Approximate values from a learned model for materials that may not exist.

[ML-r2SCAN and r2SCAN+rVV10] triclinic Ba2Ra2MgSn2BiP5 (space group P1): optical permittivity ε_opt = 9.4